Surrogate-model predictions for real and hypothetical materials (not first-principles results)

We ran ML-r2SCAN with HSE06 band edges on PtIn2 in contact with 6H-SiC(0001) (remark: this method failed a lab check) and found that its Schottky barrier height for electrons is 1.30 eV. When Fe(110) bonded to Ti-terminated Ti5Si3(10−11) is calculated with ML-r2SCAN+rVV10 (remark: this method failed a lab check), the ideal work of separation is 3.89 J m⁻².